Machine-learning estimates, not calculations

Formula & Case & Functional & Binding energy associated with F_C(0) + S_C(0) → F_C–S_C(0) [eV] \\
\hline
4H-SiC & complex of F on the C site and S substituting for C & ML-HSE06 & 1.71 \\